Neural-network predictions (not calculations).

Ho₃LiGe₂O₈F₂ (space group C2/c, #15), at T = 300 K by ML-DFT (r2SCAN) -> phonon thermal conductivity of the isotopically pure crystal 2.65 W/m-K
lanthanum disilicate (space group C2/m, #12), silver substitutional on silicon by ML-hybrid DFT (HSE06) (remark: further charges may be stable) -> acceptor ionization energy (0/−1) 1.82 eV